| crystal | symmetry | theory | m$_{e}$* [m_0] |
|---|---|---|---|
| C$_{6}$H$_{4}$BrTaO | R3 | ML-r2SCAN+rVV10 | 4.8 |
| C17H13ClFNO3 | P-1 | ML-r2SCAN+rVV10 | 8.5 |
| Pb2LaCl2F5 | Cmcm | ML-r2SCAN+rVV10 | 0.83 |
| Li3Nd3Mo2O12 | Ia-3d | ML-r2SCAN | 2.02 |